# Values estimated by a neural network for known or invented materials

With ML-r2SCAN+rVV10 with HSE06 band edges, we obtain for MoSSe monolayer (Se side down) supported on molybdenum(110) (remark: this method failed a lab check) an n-type Schottky barrier of 0.88 eV.
With ML-r2SCAN+rVV10 with HSE06 band edges, we obtain for MoSSe monolayer (Se side down) supported on niobium(100) (remark: this method failed a lab check) an n-type Schottky barrier of 0.82 eV.